Ni₄Ag₅ (space group I4/mmm, No. 139)
functional: ML-r2SCAN
shear elastic modulus: 44 GPa

CGe₂O₆ (space group Pbcn, No. 60)
functional: ML-r2SCAN
shear elastic modulus: 122 GPa

GdBi₃O₆ (space group Ia-3, No. 206)
functional: ML-r2SCAN
shear elastic modulus: 29 GPa

HfZrRh4 (space group F-43m)
functional: ML-r2SCAN
shear elastic modulus: 92 GPa

K₁₂Ru₁₂O₄₁ (space group P3m1, No. 156)
functional: ML-r2SCAN
shear elastic modulus: 20 GPa

CoPtMg₄ (space group P4/mmm, No. 123)
functional: ML-r2SCAN
shear elastic modulus: 44 GPa

GaSiAsO₅ (space group P1, No. 1)
functional: ML-r2SCAN
shear elastic modulus: 24 GPa

Au₃Lu₅ (space group Cmmm, No. 65)
functional: ML-r2SCAN
shear elastic modulus: 34 GPa